Estimates, from a fitted model

For each compound: ML-estimated ionisation potential [eV]; ML-estimated coefficient of linear thermal expansion [10⁻⁶/K]; ML-estimated band gap [electronvolts]
F5PbTi2SBrN6, 7.5 18.9 2.39
KPF4, 8.2 40.3 7.76
ZrSe0.4S1.6, 6.8 13.2 1.60
H8Ba2S2I3BrN4, 6.1 27.2 3.27
Rb9As22, 3.6 33.1 1.53
KNa2B3N4, 3.3 18.6 3.47
N0.94B0.06, 9.6 34.6 6.55
monoclinic Re3Rb2Se6 (space group C2/c, monoclinic), 4.5 23.9 0.73
InNa6P3, 3.5 27.4 1.35
aluminum monosulfide, 6.6 12.0 2.64
hexagonal fluorine (space group P63/mmc, hexagonal), 11.7 43.2 6.33
PbTm2S2F4, 6.4 14.9 2.83
nickel metaphosphate, 9.0 10.6 5.00
monoclinic PdGeS4 (space group C2/m, monoclinic), 6.3 10.3 1.59
cesium tetrabromopalladate(II), 5.6 41.1 1.95
IrI3, 5.8 22.0 1.47
Eu2LiCCl3N2, 4.7 19.2 2.57
MnCaSeF, 4.7 16.0 2.39
tellurium diiodide, 5.7 32.1 1.48
orthorhombic AgMgCs2C5S5N5 (space group Pmn21, orthorhombic), 6.5 22.9 3.81
AsRhS3, 6.0 11.7 1.30
GaNaS2, 6.5 16.4 3.55
Ga0.6Al0.4As, 5.7 5.7 1.94
CH5N2SnCl3 (space group Pm-3m), 6.8 27.6 3.43